Estimates from a network trained on simulations for real and hypothetical materials:

amorphous Ge0.15Si0.11Te0.41Se0.33 / an ML model of a learned potential / density (d) 4.43 g cm⁻³
amorphous Ge0.63Al0.31Y0.06O1.815 / an ML model of a learned potential / density (d) 3.42 g cm⁻³
amorphous GaYTaOxNy (Ga:Y:Ta = 55:31:14, O:N = 68:32) / an ML model of a learned potential / density (d) 5.39 g cm⁻³
amorphous Ga63Se37 / an ML model of a learned potential / density (d) 4.70 g cm⁻³